Surrogate-model predictions

Q: What does ML-HSE06 give for Sn replacing a Hf atom next to interstitial H in monoclinic HfO2?
A: The charge-conserving binding energy for Sn_Hf(-2) + H_i(-1) → Sn_Hf–H_i(-3) is -0.14 eV.